To the reader: each result here is what a machine-learned model estimates the named functional would give, not a calculation or measurement. Some random noise has been added.

In the surrogate r2SCAN description of one Bi atom in place of a host Si atom at the Sb/Si(110) interface (remark: an idealized interface), the interface segregation energy (lowest-energy interface site minus semiconductor bulk site) is -0.9 eV.
Next is a single Hf interstitial sitting between the Y5Sn3 film and the Si(001) surface (remark: an idealized interface), where surrogate r2SCAN puts the segregation energy (dopant energy at the best interface site minus that inside the semiconductor) at -1.93 eV.
For Be on the Si sublattice at the interface between amorphous Al0.6Ti0.4O1.7 and Si(001) (remark: an idealized interface; a learned potential made the glass), surrogate r2SCAN gives the segregation energy (dopant energy at the best interface site minus that inside the semiconductor) as about -0.62 eV.
Surrogate r2SCAN+rVV10 | a layer of Ag(111) on a substrate of Sr-ended orthorhombic perovskite-type SrHfO3(010) with C at 4.0 atoms per nm² sandwiched between them (remark: this method failed a lab check: a work of adhesion's change between two substrates) | relaxed film-substrate work of separation | 1.2 J/m2
For Co(0001) on Al-ended V2AlC(0001) (211 MAX structure) with an amount of F equivalent to 0.44 ML where the two meet (remark: not checked against measurements), the relaxed work of adhesion at the surrogate r2SCAN level of theory is 1.38 J/m2.
The defect-pair binding energy (all species neutral, positive for attraction) obtained with surrogate HSE06 for the nearest-neighbour pair of an empty O lattice site and interstitial H in Hf0.5Zr0.5O2 in hafnia's polar orthorhombic form, with Hf and Zr in alternate (001) planes is 2.4 eV.
The surrogate HSE06 result for the pair binding energy of a complex of interstitial Co and the Pt_Ge substitutional defect at nearest-neighbour separation in SiGe (F-43m) (remark: all defects neutral) is 1.42 eV.
Evaluating the pair binding energy for an extra Na atom between lattice sites in the first coordination shell of Nb substituting for Ga in zinc-blende GaAs (remark: all defects neutral) with surrogate HSE06 gives about 0.27 eV.
Note that the surrogate r2SCAN interface segregation energy (referenced to the dopant inside the semiconductor, negative if the best interface site attracts it) for the C-on-Ge substitution placed at the Ni3Ge-on-Ge(001) interface (remark: an idealized interface) is -1.8 eV.
The surrogate r2SCAN+rVV10 relaxed work of separation (impurity left on the energetically preferred surface) for the Pd(111)/ZrO2(111) (baddeleyite structure) stack with 12.1 atoms of C per square nanometre between the layers (remark: this method failed a lab check: a work of adhesion's change between two substrates) is 0.6 J/m2.
Evaluating the defect-pair binding energy (all species neutral, positive for attraction) for InGaAs2 containing the Na interstitial and the Bi-on-Ga substitution as nearest neighbours with surrogate HSE06 gives 0.49 eV.
Question: For Cr(110) on Co2Si-type Ni2Si(100) with Cl at a dose of 9.7e14 cm^-2 where the two meet (remark: not checked against measurements), what is the relaxed work of separation (cost per unit area of detaching the film, with the impurity on the more favourable face) in surrogate r2SCAN? Answer: about 0.3 J/m2.
We report the surrogate HSE06 pair binding energy (energy of the isolated neutral defects minus that of the neutral pair) for the nearest-neighbour configuration of substitutional P on the Si site and one Pd atom in an interstitial position in Si (Fd-3m) as 0.48 eV.
For reference, the surrogate r2SCAN work of separation after relaxation for Ir(111) on ZrO2(101) (tetragonal zirconia structure) with 6.6 atoms of O per square nanometre where the two meet (remark: not checked against measurements) is 0.70 J/m2.
